Estimates, from a fitted model

ML-estimated lattice parameter c of Mn0.645Y1.505Ir5B2 (P4/mbm) is 4.77 Å at RT. Importantly, the ML-estimated lattice constant c of La3YSb5 (P63/mcm) is 7.86 angstroms.